Estimates for ideal, clean interfaces

* Fm-3m Au(111) on I4/mcm Mo2B(001): ML-predicted r2SCAN+rVV10 work of interfacial separation 3.64 J m-2
* rhombohedral B(101̄1) with a tetragonal Ba₄As₂O(101) overlayer: ML-predicted r2SCAN+rVV10 work of interfacial separation 1.69 J m-2